## K₆O(AsO₄)(OH) [No. 198]
ML-r2SCAN meta-GGA results
estimated lowest direct bandgap: 3.07 eV

## Mg₂BeTeSe₂ [No. 156]
ML-r2SCAN+rVV10 results
estimated lowest direct bandgap: 2.43 eV

## Be₃GaAgTeS₄ [No. 75]
ML-HSE06 hybrid DFT results
estimated lowest direct bandgap: 2.84 eV

## NdGd2Sc9C6O6 [P3m1]
ML-r2SCAN meta-GGA results
remark: 4f levels left out
estimated lowest direct bandgap: 0.42 eV

## C₁₆H₁₃ClAs₂Te [No. 2]
ML-r2SCAN+rVV10 results
estimated lowest direct bandgap: 2.39 eV

## Ge₂BeSiAg₄ [No. 82]
ML-HSE06 hybrid DFT results
estimated lowest direct bandgap: 0.65 eV

## Y₁₇Al₄Si₉N₃₃ [No. 216]
ML-r2SCAN meta-GGA results
estimated lowest direct bandgap: 2.03 eV

## zinc metavanadate (ZnV₂O₆) [No. 162]
ML-r2SCAN meta-GGA results
estimated lowest direct bandgap: 1.82 eV

## MgCu₂Sc₂O₆ [No. 12]
ML-r2SCAN+U results
estimated lowest direct bandgap: 2.24 eV

## LiMnO(SeO₄) [No. 2]
ML-r2SCAN+U+rVV10 results
estimated lowest direct bandgap: 1.29 eV

## WSiSe₃ [No. 164]
ML-r2SCAN meta-GGA results
estimated lowest direct bandgap: 1.53 eV

## BaTiF6 [Cmme]
ML-HSE06 hybrid DFT results
estimated lowest direct bandgap: 6.66 eV